ML-r2SCAN predicts that Al₅Bi₃O₁₂ (space group Ia3̄d, cubic) (at 300 K) has an isochoric volumetric heat capacity of 2.7 MJ/(m³ K).